Machine-learning estimates, not calculations

At the surrogate r2SCAN+rVV10 level, LiTl (100) [Pm-3m] covered by CuTe (001) [Pmmn] shows an ideal work of separation of 1.06 J m⁻².
At the surrogate r2SCAN+rVV10 level, a film of Y (0001) on Li₂O (110) (remark: this method failed a lab check: a work of adhesion's change between two substrates) shows an ideal work of separation of 1.46 J m⁻².
At the surrogate r2SCAN+rVV10 level, Pm-3m TbHg(100) on I41/a CaMoO4(001) (remark: this method failed a lab check: work of separation) shows an ideal work of separation of 2.51 J m⁻².
According to surrogate r2SCAN+rVV10, FePd (101) [P4/mmm] covered by NbRu (111) [P4/mmm] has an ideal work of separation of 3.93 J m⁻².
According to surrogate r2SCAN+rVV10, Cu₂ZnSiS₄ (010) [Pmn2₁] covered by ErSb (100) [Fm-3m] (remark: this method failed a lab check: work of separation) has an ideal work of separation of 0.59 J m⁻².
At the surrogate r2SCAN+rVV10 level, I4/mcm CuAl2(110) on P6222 TaGe2(0001) shows an ideal work of separation of 2.85 J m⁻².
According to surrogate r2SCAN+rVV10, CoPt (101) [P4/mmm] covered by RuAl (111) [Pm-3m] has an ideal work of separation of 3.83 J m⁻².
According to surrogate r2SCAN+rVV10, SrPd₂ (111) [Fd-3m] covered by Hf₃Si₂ (110) [P4/mbm] has an ideal work of separation of 2.84 J m⁻².
At the surrogate r2SCAN+rVV10 level, K₂Se (111) [Fm-3m] covered by MoSi₂ (110) [I4/mmm] (remark: this method failed a lab check: work of separation) shows an ideal work of separation of 0.43 J m⁻².
At the surrogate r2SCAN+rVV10 level, Fm-3m LaS(100) on Cmce CoGe2(111) shows an ideal work of separation of 1.67 J m⁻².
According to surrogate r2SCAN+rVV10, a film of Mg (0001) on C49-type TiSi₂ (001) (remark: this method has passed no lab check, and failed one on pairs that react) has an ideal work of separation of 1.79 J m⁻².
At the surrogate r2SCAN+rVV10 level, Ca₄P₂O (001) [I4/mmm] covered by Ba₅Sb₄ (100) [Cmce] shows an ideal work of separation of 0.56 J m⁻².
At the surrogate r2SCAN+rVV10 level, I41/amd YSi2(001) on Pnma Sb2S3(100) (remark: this method failed a lab check: work of separation) shows an ideal work of separation of 0.45 J m⁻².
According to surrogate r2SCAN+rVV10, I4/mcm Ni2B(101) on P21/m Bi2In4S9(100) (remark: this method failed a lab check: work of separation) has an ideal work of separation of 1.25 J m⁻².
According to surrogate r2SCAN+rVV10, Mo₃Al₂C (110) [P4₁32] covered by Ta (100) [Im-3m] has an ideal work of separation of 4.76 J m⁻².
According to surrogate r2SCAN+rVV10, a film of La (001) on LiYF₄ (112) (remark: this method failed a lab check: a work of adhesion's change between two substrates) has an ideal work of separation of 0.62 J m⁻².
At the surrogate r2SCAN+rVV10 level, I-4 Cu2ZnSnS4(001) on R-3m NaYS2(10-14) shows an ideal work of separation of 1 J m⁻².
According to surrogate r2SCAN+rVV10, HfIr₃ (100) [Pm-3m] covered by Y₂C₃ (100) [I-43d] has an ideal work of separation of 3.92 J m⁻².
At the surrogate r2SCAN+rVV10 level, I41md NbP(001) on Fm-3m LiCl(100) (remark: this method failed a lab check: work of separation) shows an ideal work of separation of 0.77 J m⁻².
At the surrogate r2SCAN+rVV10 level, Fd-3m LuIr2(110) on Pnnm RuAs2(010) (remark: this method failed a lab check: work of separation) shows an ideal work of separation of 3.03 J m⁻².
At the surrogate r2SCAN+rVV10 level, Ta(110) on MgCO3(10−14) (calcite structure) (remark: this method failed a lab check: a work of adhesion's change between two substrates) shows an ideal work of separation of 0.72 J m⁻².
At the surrogate r2SCAN+rVV10 level, a film of Pd (001) on Pd₂Si (11−21) (remark: this method has passed no lab check, and failed one on pairs that react) shows an ideal work of separation of 3.64 J m⁻².
According to surrogate r2SCAN+rVV10, BN (0001) [P6₃/mmc] covered by CuCrO₂ (1-102) [R-3m] has an ideal work of separation of 0.46 J m⁻².
According to surrogate r2SCAN+rVV10, Pm-3m TmAu(100) on R-3m Pt3Te4(0001) has an ideal work of separation of 2.28 J m⁻².